Estimates for ideal, clean interfaces

RbCaF₃(110) [Pm3̄m] with a ZrTe(101̄1) [P6̄m2] overlayer | ML-estimated r2SCAN+rVV10 (remark: this method failed a lab check: work of separation) | work of separation: 1.03 J/m²
I4/mmm Gd2BiO2(101) on P63/mmc Zr(10-11) | ML-estimated r2SCAN+rVV10 | work of separation: 2.43 J/m²
Ti₂InN(0001) [P6₃/mmc] with a PdCoO₂(011̄2) [R3̄m] overlayer | ML-estimated r2SCAN+rVV10 | work of separation: 4.56 J/m²
CuBSe₂(101) [I4̄2d] with a Pd₄Se(100) [P4̄2₁c] overlayer | ML-estimated r2SCAN+rVV10 (remark: this method failed a lab check: work of separation) | work of separation: 2.06 J/m²
Zn₂PN₃(100) [Cmc2₁] with a B₆O(011̄2) [R3̄m] overlayer | ML-estimated r2SCAN+rVV10 | work of separation: 3.12 J/m²
Ir(111) on VB(111) (CrB structure) | ML-estimated r2SCAN+rVV10 (remark: this method has passed no lab check, and failed one on pairs that react) | work of separation: 5.08 J/m²
NbB(010) [Cmcm] with a ZrGe(110) [Pnma] overlayer | ML-estimated r2SCAN+rVV10 | work of separation: 3.5 J/m²
Pmmn Cu3Al(001) on Pnma Cs2S(101) | ML-estimated r2SCAN+rVV10 (remark: this method failed a lab check: work of separation) | work of separation: 0.6 J/m²
I4/mmm Mn2Au(103) on Cmcm Gd3NbO7(111) | ML-estimated r2SCAN+rVV10 (remark: this method failed a lab check: work of separation) | work of separation: 1.8 J/m²
BaNb₄O₆(001) [P4/mmm] with a TaRu(101) [P4/mmm] overlayer | ML-estimated r2SCAN+rVV10 | work of separation: 2.56 J/m²
Al(001)/delafossite-type PdCoO₂(011̄2) interface | ML-estimated r2SCAN+rVV10 (remark: this method has passed no lab check, and failed one on pairs that react) | work of separation: 2.81 J/m²
CaGa₄O₇(100) [C2/c] with a Ni₃Se₂(101̄1) [R32] overlayer | ML-estimated r2SCAN+rVV10 (remark: this method failed a lab check: work of separation) | work of separation: 0.92 J/m²
Nb₃Sn(110) [Pm3̄n] with a ScPt(110) [Pm3̄m] overlayer | ML-estimated r2SCAN+rVV10 | work of separation: 3.37 J/m²
MgH₂(101) [P4₂/mnm] with an InSe(0001) [P6₃/mmc] overlayer | ML-estimated r2SCAN+rVV10 | work of separation: 0.21 J/m²
K₂Te(110) [Fm3̄m] with a GaAs(110) [F4̄3m] overlayer | ML-estimated r2SCAN+rVV10 | work of separation: 0.5 J/m²
P21/m HfTe3(001) on P-3m1 TiTe2(0001) | ML-estimated r2SCAN+rVV10 | work of separation: 0.29 J/m²